# Output of a DFT surrogate for real and hypothetical materials (not calculations)

ML-r2SCAN+rVV10 shifted to the HSE06 gap run on Si2H14N6O6P2Mg (No. 43) finished: optical absorption edge at 10 μm⁻¹ (direct transitions only) = 8.05 eV
ML-r2SCAN+U shifted to the HSE06 gap run on Ca3YMn4Bi8O24 (No. 11) finished: optical absorption edge at 10 μm⁻¹ (direct transitions only) = 3.20 eV
ML-r2SCAN shifted to the HSE06 gap run on Ba9Ca3Te4O24 (P21/c) finished: optical absorption edge at 10 μm⁻¹ (direct transitions only) = 6.05 eV
ML-r2SCAN+rVV10 shifted to the HSE06 gap run on AlGe8Sb (No. 44) finished: optical absorption edge at 10 μm⁻¹ (direct transitions only) = 1.86 eV
ML-r2SCAN shifted to the HSE06 gap run on Ba2VN3 (No. 64) finished: optical absorption edge at 10 μm⁻¹ (direct transitions only) = 2.92 eV
ML-r2SCAN+rVV10 shifted to the HSE06 gap run on Rb3P2Cl9 (P-3m1) finished: optical absorption edge at 10 μm⁻¹ (direct transitions only) = 3.11 eV
ML-r2SCAN shifted to the HSE06 gap+SOC run on Ac2OS2 (C2/m) finished: optical absorption edge at 10 μm⁻¹ (direct transitions only) = 4.24 eV
ML-r2SCAN+rVV10 shifted to the HSE06 gap run on Zr4VI7Cl3 (No. 1) finished: optical absorption edge at 10 μm⁻¹ (direct transitions only) = 1.71 eV
ML-r2SCAN+rVV10 shifted to the HSE06 gap run on Si3Ge2I5F15 (No. 129) finished: optical absorption edge at 10 μm⁻¹ (direct transitions only) = 4.59 eV
ML-r2SCAN+rVV10 shifted to the HSE06 gap run on NaBaSb (P-62m) finished: optical absorption edge at 10 μm⁻¹ (direct transitions only) = 2.17 eV
ML-r2SCAN+rVV10 shifted to the HSE06 gap run on Ba6Bi2PN (No. 14) finished: optical absorption edge at 10 μm⁻¹ (direct transitions only) = 1.89 eV
ML-r2SCAN shifted to the HSE06 gap run on LiSiBS2O10 (No. 12) finished: optical absorption edge at 10 μm⁻¹ (direct transitions only) = 9.81 eV